Rough figures, taken from calculations and perturbed at random

hexagonal GaN, nearest-neighbour configuration of one Ge atom in place of a host Ga atom and the N interstitial / approximate HSE06 / energy of the +2/+1 transition above the valence band top 0.93 eV